Machine-learning estimates, not calculations

* Pnma Ca2GeO4(100) on R-3m B(11-20): ML-r2SCAN+rVV10 work per unit area to separate the interface into two free surfaces 3.03 J/m²
* I4/mcm Fe2B(101) on P-62m Pd2Si(10-10): ML-r2SCAN+rVV10 work per unit area to separate the interface into two free surfaces 3.51 J/m²
* cubic TbHg(100)/hexagonal MoC(10-11) interface: ML-r2SCAN+rVV10 work per unit area to separate the interface into two free surfaces 3.63 J/m²
* fcc Au(110)/orthorhombic TlF(100) interface: ML-r2SCAN+rVV10 (remark: this method failed a lab check: work of separation) work per unit area to separate the interface into two free surfaces 0.73 J/m²
* Fm-3m Mg2Sn(111) on Cmc21 Si2N2O(100): ML-r2SCAN+rVV10 work per unit area to separate the interface into two free surfaces 1.94 J/m²
* CsCl-type TmTl(110)/hexagonal GaN(11-20) interface: ML-r2SCAN+rVV10 (remark: this method failed a lab check: work of separation) work per unit area to separate the interface into two free surfaces 1.94 J/m²
* orthorhombic Nb2B3(010)/monoclinic Y2GeO5(20-1) interface: ML-r2SCAN+rVV10 (remark: this method failed a lab check: work of separation) work per unit area to separate the interface into two free surfaces 2.15 J/m²
* orthorhombic BaPd(010)/orthorhombic SnS(100) interface: ML-r2SCAN+rVV10 (remark: this method failed a lab check: work of separation) work per unit area to separate the interface into two free surfaces 0.71 J/m²
* hexagonal WC(10-10)/cubic CsHgF3(100) interface: ML-r2SCAN+rVV10 (remark: this method failed a lab check: work of separation) work per unit area to separate the interface into two free surfaces 1.28 J/m²
* trigonal TiTe2(0001)/wurtz-kesterite Ag2ZnSiS4(010) interface: ML-r2SCAN+rVV10 (remark: this method failed a lab check: work of separation) work per unit area to separate the interface into two free surfaces 0.32 J/m²
* chalcopyrite CaGeN2(100)/β-K2SO4(001) interface: ML-r2SCAN+rVV10 work per unit area to separate the interface into two free surfaces 0.75 J/m²
* cubic LaMg(100)/orthorhombic V6Si5(010) interface: ML-r2SCAN+rVV10 work per unit area to separate the interface into two free surfaces 2.74 J/m²
* cubic Nb3Ge(110)/β-Mo2N(101) interface: ML-r2SCAN+rVV10 work per unit area to separate the interface into two free surfaces 5.27 J/m²
* orthorhombic Pd3B(001)/perovskite GdGaO3(001) interface: ML-r2SCAN+rVV10 (remark: this method failed a lab check: work of separation) work per unit area to separate the interface into two free surfaces 2.18 J/m²
* cubic YbHg(100)/paraelectric BaAl2O4(0001) interface: ML-r2SCAN+rVV10 (remark: this method failed a lab check: work of separation) work per unit area to separate the interface into two free surfaces 1.7 J/m²
* cubic Mo3Si(100)/orthorhombic CaSO4(010) interface: ML-r2SCAN+rVV10 (remark: this method failed a lab check: work of separation) work per unit area to separate the interface into two free surfaces 0.68 J/m²
* Pmmn TaNi3(001) on Pmmn Cu3Al(021): ML-r2SCAN+rVV10 work per unit area to separate the interface into two free surfaces 4.35 J/m²
* R32 Ni3S2(01-12) on Pa-3 CuS2(100): ML-r2SCAN+rVV10 work per unit area to separate the interface into two free surfaces 1.84 J/m²
* cubic K2PdCl6(111)/trigonal Ac2O3(0001) interface: ML-r2SCAN+rVV10 work per unit area to separate the interface into two free surfaces 1.86 J/m²
* cubic PdCu3(110)/cubic Na2S(110) interface: ML-r2SCAN+rVV10 (remark: this method failed a lab check: work of separation) work per unit area to separate the interface into two free surfaces 1.2 J/m²
* tetragonal HfO2(001)/ferroelectric orthorhombic ZrO2(100) interface: ML-r2SCAN+rVV10 work per unit area to separate the interface into two free surfaces 3.69 J/m²
* P6/mmm YGa2(0001) on I41/amd TbVO4(100): ML-r2SCAN+rVV10 (remark: this method failed a lab check: work of separation) work per unit area to separate the interface into two free surfaces 2.34 J/m²
* orthorhombic Nb3B4(001)/rhombohedral Sb(01-15) interface: ML-r2SCAN+rVV10 work per unit area to separate the interface into two free surfaces 2.71 J/m²
* delafossite PtCoO2(01-12)/cubic LaPd3(111) interface: ML-r2SCAN+rVV10 work per unit area to separate the interface into two free surfaces 2.19 J/m²
* Cmcm NbB(010) on Pm-3m VIr3(110): ML-r2SCAN+rVV10 work per unit area to separate the interface into two free surfaces 5.38 J/m²
* Fm-3m Cu(110) on Fm-3m Rb2S(111): ML-r2SCAN+rVV10 (remark: this method failed a lab check: work of separation) work per unit area to separate the interface into two free surfaces 0.5 J/m²
* cubic Nb3Al2C(110)/pyrochlore Lu2Sn2O7(110) interface: ML-r2SCAN+rVV10 (remark: this method failed a lab check: work of separation) work per unit area to separate the interface into two free surfaces 2.48 J/m²
* orthorhombic IrSi(011)/monoclinic ZnWO4(110) interface: ML-r2SCAN+rVV10 (remark: this method failed a lab check: work of separation) work per unit area to separate the interface into two free surfaces 2.44 J/m²
* fcc Au(100)/monoclinic CuAl(001) interface: ML-r2SCAN+rVV10 work per unit area to separate the interface into two free surfaces 3.14 J/m²
* orthorhombic IrSi(011)/TiO2(101) [P42/mnm] interface: ML-r2SCAN+rVV10 (remark: this method failed a lab check: work of separation) work per unit area to separate the interface into two free surfaces 1.41 J/m²
* cubic HfW2(100)/spinel MgIn2S4(100) interface: ML-r2SCAN+rVV10 (remark: this method failed a lab check: work of separation) work per unit area to separate the interface into two free surfaces 3.53 J/m²
* cubic La(110)/cubic Li3Sb(110) interface: ML-r2SCAN+rVV10 (remark: this method failed a lab check: work of separation) work per unit area to separate the interface into two free surfaces 1.11 J/m²